Ag2MnGeO4 in P2/m was studied in ML-r2SCAN, where its Curie–Weiss temperature equals -57 K.